Surrogate-model predictions

We ran ML-r²SCAN+rVV10 on ThNi2(10-11) grown on KZnF3(100) (remark: this method failed a lab check: work of separation) and found that its work of separation W_sep is 2.1 J/m2.
We ran ML-r²SCAN+rVV10 on SiO2(100) (P4_12_12) grown on Ge(111) and found that its work of separation W_sep is 2.3 J/m2.
We ran ML-r²SCAN+rVV10 on YbIn(110) grown on PrB6(111) and found that its work of separation W_sep is 1.8 J/m2.
We ran ML-r²SCAN+rVV10 on Ti5Si3(10-10) grown on LuIr2(100) and found that its work of separation W_sep is 4.5 J/m2.
When Pt(100) grown on TiO(20-1) is calculated with ML-r²SCAN+rVV10, the work of separation W_sep is 4.4 J/m2.
We ran ML-r²SCAN+rVV10 on PdCoO2(01-15) grown on GeS(100) (remark: this method failed a lab check: work of separation) and found that its work of separation W_sep is 1.7 J/m2.
When CuAl2(101) grown on Na2S(111) is calculated with ML-r²SCAN+rVV10 (remark: this method failed a lab check: work of separation), the work of separation W_sep is 0.5 J/m2.
We ran ML-r²SCAN+rVV10 on PdSi(111) grown on RuO2(110) and found that its work of separation W_sep is 2.7 J/m2.
When V6Si5(110) grown on CuBS2(103) is calculated with ML-r²SCAN+rVV10 (remark: this method failed a lab check: work of separation), the work of separation W_sep is 2.3 J/m2.
We ran ML-r²SCAN+rVV10 on tetragonal YSi2(001) grown on BaWO4(001) (remark: this method failed a lab check: work of separation) and found that its work of separation W_sep is 0.6 J/m2.
When TaGe2(10-10) grown on BaSnO3(100) is calculated with ML-r²SCAN+rVV10 (remark: this method failed a lab check: work of separation), the work of separation W_sep is 2.4 J/m2.
We ran ML-r²SCAN+rVV10 on YbSi2(10-11) grown on FeAs2(001) (remark: this method failed a lab check: work of separation) and found that its work of separation W_sep is 2 J/m2.
When TiSi2(111) (Fddd) grown on RhTe(10-11) is calculated with ML-r²SCAN+rVV10, the work of separation W_sep is 2.5 J/m2.
We ran ML-r²SCAN+rVV10 on bcc W(111) grown on BaAgP(0001) (remark: this method failed a lab check: work of separation) and found that its work of separation W_sep is 1 J/m2.
We ran ML-r²SCAN+rVV10 on PtSn(10-10) grown on Ag2ZnSnS4(103) (remark: this method failed a lab check: work of separation) and found that its work of separation W_sep is 1 J/m2.
When Ta(110) grown on trigonal Si3N4(10-10) is calculated with ML-r²SCAN+rVV10 (remark: this method failed a lab check: work of separation), the work of separation W_sep is 4 J/m2.
When Pm-3m BaNbO3(100) on Fd-3m Pd13Te3(100) is calculated with ML-r²SCAN+rVV10, the work of separation W_sep is 2 J/m2.
We ran ML-r²SCAN+rVV10 on a film of Sr(001) on N-terminated antiperovskite-type Ti3AlN(001) (remark: this method has passed no lab check, and failed one on pairs that react) and found that its work of separation W_sep is 1.1 J/m2.
When BaCu2O2(100) grown on Ba3As2O8(0001) is calculated with ML-r²SCAN+rVV10, the work of separation W_sep is 0.9 J/m2.
We ran ML-r²SCAN+rVV10 on LaCu2(0001) grown on ScRh3(111) and found that its work of separation W_sep is 3.3 J/m2.
We ran ML-r²SCAN+rVV10 on Pt2Si3(0001) grown on Ca3AsN(110) (remark: this method failed a lab check: work of separation) and found that its work of separation W_sep is 1.8 J/m2.
When Cu(100) grown on LiC(101) is calculated with ML-r²SCAN+rVV10 (remark: this method failed a lab check: work of separation), the work of separation W_sep is 1.1 J/m2.
We ran ML-r²SCAN+rVV10 on AuSn(10-11) grown on Zr2Se(010) and found that its work of separation W_sep is 2.4 J/m2.
When Au(110) grown on hexagonal BN(0001) is calculated with ML-r²SCAN+rVV10 (remark: this method failed a lab check: work of separation), the work of separation W_sep is 0.5 J/m2.
When P63/mmc Tl(10-10) on Pnma PdGe(011) is calculated with ML-r²SCAN+rVV10, the work of separation W_sep is 1.4 J/m2.
We ran ML-r²SCAN+rVV10 on TbAs(100) grown on Ir2Si(001) and found that its work of separation W_sep is 2.4 J/m2.
When Co2MnGe(110) grown on Sr2Nb5O9(001) is calculated with ML-r²SCAN+rVV10, the work of separation W_sep is 1.8 J/m2.
We ran ML-r²SCAN+rVV10 on Cr3C2(101) grown on ZnCN2(110) (remark: this method failed a lab check: work of separation) and found that its work of separation W_sep is 1.3 J/m2.
When YPd3(100) grown on NdSe(100) is calculated with ML-r²SCAN+rVV10, the work of separation W_sep is 2.5 J/m2.
We ran ML-r²SCAN+rVV10 on Pt5Se4(001) grown on YB12(110) and found that its work of separation W_sep is 2 J/m2.
When P6/mmm YCu5(10-10) on Pm-3m TbMg(110) is calculated with ML-r²SCAN+rVV10, the work of separation W_sep is 2.4 J/m2.
We ran ML-r²SCAN+rVV10 on ZrTe2(0001) grown on Sb2TeSe2(0001) (remark: this method failed a lab check: work of separation) and found that its work of separation W_sep is 0.3 J/m2.